Surrogate-model predictions

crystal & functional & remark & work of separation [J/m²] \\
\hline
Au (111) on a N-terminated Ti3AlN (001) substrate & ML-estimated r²SCAN+rVV10 & this method has passed no lab check, and failed one on pairs that react & 2.6 \\
cubic K2SiF6 (110) with a tetragonal Mo5Si3 (110) overlayer & ML-estimated r²SCAN+rVV10 & this method failed a lab check: work of separation & 0.4 \\
η′-Cu6Sn5 (100) with a cubic La (111) overlayer & ML-estimated r²SCAN+rVV10 & - & 2.3 \\
tetragonal Dy2O2Te (101) with a zircon-type HfSiO4 (100) overlayer & ML-estimated r²SCAN+rVV10 & - & 1 \\
cubic SnF3 (100) with an orthorhombic Cr3C2 (001) overlayer & ML-estimated r²SCAN+rVV10 & this method failed a lab check: work of separation & 1.1 \\
cubic CdF2 (111) with a cubic RbF (100) overlayer & ML-estimated r²SCAN+rVV10 & - & 0.3 \\
orthorhombic BaB2Se6 (001) with a tetragonal MnGa (001) overlayer & ML-estimated r²SCAN+rVV10 & this method failed a lab check: work of separation & 1.9 \\
Pd (001) on a HfGeO4 (112) substrate & ML-estimated r²SCAN+rVV10 & this method failed a lab check: a work of adhesion's change between two substrates & 1.7 \\